# ML estimates for real and hypothetical materials

| Compound | Symmetry | Functional | Plasma energy ħω_p [eV] |
|---|---|---|---|
| Co2InGe | Cmc21 | ML-DFT (r2SCAN) | 2.47 |
| Ca₄LaPd₅ | P4/mmm, No. 123 | ML-DFT (r2SCAN) | 4.00 |
| Ba₂Ge₃Sb | P-1, No. 2 | ML-DFT (r2SCAN) | 2.28 |
| LaPdAu₂Zn₂ | Cmmm, No. 65 | ML-DFT (r2SCAN) | 5.41 |
| PrZr₂Ir₂ | I4/mmm, No. 139 | ML-DFT (r2SCAN) | 3.82 |
| Sc₂FeGa₈ | P4/mmm, No. 123 | ML-DFT (r2SCAN) | 3.64 |
| Mg₃HfPt₄ | Pmma, No. 51 | ML-DFT (r2SCAN) | 4.86 |
| Y₃Mg₃CuGe₂ | P-62m, No. 189 | ML-DFT (r2SCAN) | 1.67 |
| CuAu3Ga2 | Pmmn | ML-DFT (r2SCAN) | 6.38 |
| Mn₃RhB₃ | P4/nmm, No. 129 | ML-DFT (r2SCAN) | 2.77 |
| Ac₄Sb₂PSe | P2/m, No. 10 | ML-r2SCAN+rVV10 | 3.20 |
| SrPdBi₂ | Cmcm, No. 63 | ML-r2SCAN+rVV10 | 3.91 |